Estimated by a model fitted to DFT

| crystal | space group | case | theory | result |
|---|---|---|---|---|
| wurtzite AlN | P63mc | Be on Al's site next to interstitial Na | estimated HSE06 | binding energy Eb (Be_Al[0] + Na_i[+] ⇌ (Be_Al–Na_i)[+], positive if bound) 0.49 eV |
| HZO | Pc | complex of the N interstitial and Ca incorporated on the Hf sublattice, an ordered alloy | surrogate HSE06 | binding energy Eb (neutral pair from neutral constituents, positive if bound) 3.44 eV |
| calcium fluoride | Fm-3m | complex of Y incorporated on the Ca sublattice and Sb incorporated on the Ca sublattice | ML-predicted HSE06 | binding energy Eb (neutral pair from neutral constituents, positive if bound) 3.04 eV |
| diamond cubic Si | Fd-3m | Pd on Si's site next to Zn on Si's site | estimated HSE06 | binding energy Eb (neutral pair from neutral constituents, positive if bound) 1.97 eV |